# Machine-learning estimates for known or invented materials (not first-principles results)

crystal & symmetry & functional & remark & result \\
\hline
HgTaSe3 & P4/nmm & ML-r2SCAN+rVV10 & - & predicted band gap 0.00 eV \\
PbTiO$_{3}$/K$_{0.5}$Ag$_{0.5}$Ta$_{0.75}$Sb$_{0.25}$O$_{3}$, pseudomorphic on BaTiO$_{3}$(001) & - & an ML model of a dielectric-dependent hybrid+SOC & this method failed a lab check & conduction band lineup (K$_{0.5}$Ag$_{0.5}$Ta$_{0.75}$Sb$_{0.25}$O$_{3}$ measured from PbTiO$_{3}$) 0.35 eV \\
(110)-oriented Sr$_{3}$GeC surface & Pm$\bar{3}$m & ML-r2SCAN+rVV10 & - & work function Φ 2.24 eV \\
LaTe(100) (Fm$\bar{3}$m)/SrAgP(10$\bar{1}$0) (P6$_{3}$/mmc) & - & ML-r2SCAN+rVV10 with HSE06 band edges & this method failed a lab check & Schottky barrier to the conduction band 0.54 eV \\